Estimates, from a fitted model

For each compound: ML-estimated band gap [electronvolts]; ML-estimated rigidity modulus [GPa]; ML-estimated thermal conductivity [W/(cm K)]
Ba2Sm0.9Gd0.1InTe5, 1.32, 17, 0.0060
ErGa3Pb2O8, 3.57, 34, 0.018
NaCd(BS2)3, 3.03, 11, 0.019
Li0.9Na0.1I, 5.82, 11, 0.0076
Cs0.7Rb0.3GdS2, 3.72, 25, 0.015
Dy3MoS2O5I, 2.04, 35, 0.019
Cd0.1Ga0.96Te0.04As0.9, 1.23, 40, 0.075
CI0.3Br0.7F3, 4.75, 4.3, 0.012